Estimates for ideal, clean interfaces

formula; functional; remark; interfacial work of separation [J m⁻²]
YGe (111) [Cmcm]/TiSi2 (001) [Cmcm] interface; estimated r2SCAN+rVV10; -; 2
Pt2Si3 (10-10) [P63/mmc]/Co2FeAl (110) [Fm-3m] interface; estimated r2SCAN+rVV10; -; 3.2
Sn (100) [I41/amd]/Li2O (111) [Fm-3m] interface; estimated r2SCAN+rVV10; this method failed a lab check: work of separation; 0.4
Pd3Sn (100) [Pm-3m]/Bi2TeO5 (100) [Aem2] interface; estimated r2SCAN+rVV10; this method failed a lab check: work of separation; 1.1
CaMnO3 (010) [Pnma]/Ga2O3 (01-12) [R-3c] interface; estimated r2SCAN+rVV10; -; 2.9
In (101) [I4/mmm]/YOF (0001) [R-3m] interface; estimated r2SCAN+rVV10; this method failed a lab check: work of separation; 0.3
Ca (110) [Fm-3m]/Ir4Si5 (001) [P21/m] interface; estimated r2SCAN+rVV10; -; 2.3
Pd2Ge (10-10) [P-62m]/ZrGe2 (001) [Cmcm] interface; estimated r2SCAN+rVV10; -; 2.6
CuGaS2 (101) [I-42d]/InF3 (01-12) [R-3c] interface; estimated r2SCAN+rVV10; -; 0.9
Pnma LaFeO3(100) on Pm-3m K3OI(100); estimated r2SCAN+rVV10; -; 1.4
FeSn (0001) [P6/mmm]/AlTi4N3 (0001) [P63/mmc] interface; estimated r2SCAN+rVV10; -; 4.5
Ni5Ge3 (100) [C2]/ScN (100) [Fm-3m] interface; estimated r2SCAN+rVV10; this method failed a lab check: work of separation; 2.3
Co (0001) [P63/mmc]/Ti2GaN (0001) [P63/mmc] interface; estimated r2SCAN+rVV10; -; 5.3
W (100) [Pm-3n]/Fe (110) [Im-3m] interface; estimated r2SCAN+rVV10; -; 5.3
Ti2C (100) [Fd-3m]/TiIr3 (100) [Pm-3m] interface; estimated r2SCAN+rVV10; -; 4.9
TiTc (100) [Pm-3m]/CuNbO3 (110) [C2/m] interface; estimated r2SCAN+rVV10; this method failed a lab check: work of separation; 2.4
Be (10-10) [P63/mmc]/Hf2Si (001) [I4/mcm] interface; estimated r2SCAN+rVV10; -; 3.7
CoSi (111) [P213]/TmIn3 (111) [Pm-3m] interface; estimated r2SCAN+rVV10; -; 3
ScAl3 (100) [Pm-3m]/Ca (100) [Fm-3m] interface; estimated r2SCAN+rVV10; -; 1.8
Ta4N5 (001) [I4/m]/BaTiO3 (110) [P4mm] interface; estimated r2SCAN+rVV10; this method failed a lab check: work of separation; 2.1
Fm-3m Cu(100) on Pm-3m TmIn3(110); estimated r2SCAN+rVV10; -; 2.4
Pnma NiGe(011) on Pmn21 Cu2MgSiSe4(010); estimated r2SCAN+rVV10; this method failed a lab check: work of separation; 0.7
P4/mbm Ta3B2(100) on P63mc CdS(11-20); estimated r2SCAN+rVV10; this method failed a lab check: work of separation; 2.1
Co2AlSi2 (0001) [P-3m1]/Co (0001) [P63/mmc] interface; estimated r2SCAN+rVV10; -; 3.8